Machine-learning estimates, not calculations

formula	symmetry	case	method	remark	result
AlN	-	Hf_i^+2, wurtzite	ML-HSE06	-	migration barrier 1.94 eV
wurtzite GaN	-	Sb on Ga's site next to interstitial Ni	estimated HSE06	shallow levels aren't counted	distance of the +1/0 level below the conduction band 0.18 eV
3C-silicon carbide	F-43m, no. 216	diffusion of interstitial vanadium, net charge 0	ML-predicted r2SCAN meta-GGA	-	migration barrier 2.56 eV
α-quartz SiO2	P3221	Ba_Si-S_O complex	estimated HSE06	-	complex binding energy for total charge -2 0.94 eV